Estimates from a network trained on simulations for possibly hypothetical materials (not calculations)

Compound	Space group	System	Functional	Remark	Result
Pnma platinum silicide (101)/P1̄ HZO(001) [baddeleyite (001)] interface	-	-	ML-r²SCAN+rVV10 with HSE06 band edges	this method failed a lab check	n-SBH 1.58 eV
monoclinic Cs₂C₂O₄	No. 14	-	ML-r2SCAN meta-GGA	-	enthalpy of formation -1.65 eV/atom
Sr7TiN6	Ibam	neutral N vacancy, N-rich	ML-r2SCAN meta-GGA	-	formation energy 2.27 eV
orthorhombic CuYBaTe₃	No. 63	substitutional magnesium impurity at the copper site (Mg(Cu))	ML-r²SCAN+rVV10 with HSE06 band edges	further charges may be stable	(0/+) thermodynamic transition level above the valence band edge 1.10 eV
tetragonal Pd₂YBa(001)	No. 123	-	ML-r2SCAN meta-GGA	-	workfunction 1.90 eV
tetragonal Zn₄Pt₂Ba	No. 136	-	ML-r2SCAN meta-GGA	-	enthalpy of formation -0.57 eV/atom
P3̄m1 platinum diselenide (0001)/P4₂/mnm magnesium fluoride (101) interface	-	-	ML-r²SCAN+rVV10 with HSE06 band edges	this method failed a lab check	n-SBH 4.04 eV
amorphous Co₅₇B₃₁Ta₁₂ alloy	-	-	ML-r2SCAN meta-GGA	a learned potential made the glass; the modulus is about 15% above a fully relaxed glass's	elastic modulus 220 GPa
1L molybdenum disulfide/bismuth(0001)	-	-	ML-r²SCAN+rVV10	-	unrelaxed work of separation W_sep 0.30 J/m²
BaSc2In2O7	I212121	-	ML-r2SCAN meta-GGA	-	static k value 18.8
a-Ga₀.₅₃La₀.₃₉Ta₀.₀₈O₀.₇₉N₀.₅₂₇	-	-	ML-r2SCAN meta-GGA	a learned potential made the glass	estimated electronic band gap taking tail states into account 2.67 eV
monoclinic TaGaCa₂O₆(010)	No. 14	-	ML-r2SCAN meta-GGA	-	E_vac − E_VBM 6.60 eV
Th6Co2N	P21/c	(10-4) surface	ML-r2SCAN meta-GGA	-	adsorption energy E_ads of H at the r2SCAN level -1.03 eV
tetragonal Mn₂Ba₂OS₂F₂	No. 139	V(F) migration, ion charge: -1, path: the easiest	ML-r²SCAN on a learned potential's paths	-	migration energy 0.55 eV
monoclinic Sn₂Ge₂ClF₇(201)	No. 5	-	ML-r²SCAN+rVV10	-	surface energy per unit area 0.23 J/m²
tetragonal MnSm₂O₅	No. 85	(Sm_Mn + Mn_Sm) defect complex, charge: 0	ML-r2SCAN meta-GGA	-	defect formation energy E_form of a closely spaced antisite pair 4.11 eV
a-HfO₂/crystalline Mo₃Ta interface	-	-	ML-r2SCAN meta-GGA	a learned potential made the glass; this method failed a lab check	effective workfunction Φ_eff 3.91 eV
cubic IrFeTi₂	No. 225	-	ML-HSE06 hybrid DFT	-	estimated bandgap 0.00 eV
Ag3SbS4	P-43n	-	ML-r2SCAN meta-GGA	-	valence-band hole effective mass 0.89 mₑ
LiSr4As3O12	P21/c	-	ML-r2SCAN meta-GGA	-	valence-band hole effective mass 11.5 mₑ
P-6m2 ZrTe(10-11) on F-43m InSb(110)	-	-	ML-r²SCAN+rVV10 with HSE06 band edges	this method failed a lab check	n-SBH -0.14 eV
triclinic ordered In₀.₅Ga₁.₅O₃	No. 2	substitutional manganese impurity at the gallium site (Mn(Ga))	ML-r²SCAN with HSE06 band edges	further charges may be stable	(0/+) thermodynamic transition level above the valence band edge 2.13 eV
RhSn₂ contact to InAlAs₂(110)	-	-	ML-r²SCAN with HSE06 band edges	this method failed a lab check	n-SBH 0.62 eV
amorphous Ge24Se47As29	-	-	ML-r²SCAN with HSE06's shift	a learned potential made the glass; this method failed a lab check	estimated E_g (Tauc) 1.32 eV